Estimates for ideal, clean interfaces

Formula  Theory  Remark  Work of separation [J m-2]
P-6m2 NbN(10-10) covered by Pm-3m LaPb<sub>3</sub>(111)  ML-predicted r2SCAN+rVV10  -  1.28
Cd(0001)/rutile-structured MgF<sub>2</sub>(101) interface  ML-predicted r2SCAN+rVV10  this method failed a lab check: a work of adhesion's change between two substrates  0.3
P6<sub>3</sub>/mmc BN(0001) covered by Pm-3m LaPd<sub>3</sub>(100)  ML-predicted r2SCAN+rVV10  this method failed a lab check: work of separation  0.58
Zn(0001) on MoN(0001) (δ-MoN structure)  ML-predicted r2SCAN+rVV10  this method has passed no lab check, and failed one on pairs that react  1.97
R3m Sb<sub>2</sub>TeSe<sub>2</sub>(0001) covered by F-43m BeSe(110)  ML-predicted r2SCAN+rVV10  -  0.25
Immm Ti3B4(001) on I4/mmm Bi2O2Te(112)  ML-predicted r2SCAN+rVV10  this method failed a lab check: work of separation  2.7
Cmcm Hf3AlN(010) on Pmmn Ag3Sn(001)  ML-predicted r2SCAN+rVV10  -  3.15
Pm-3n V<sub>3</sub>Sb(100) covered by P6<sub>3</sub>/mmc Ru(0001)  ML-predicted r2SCAN+rVV10  -  4.56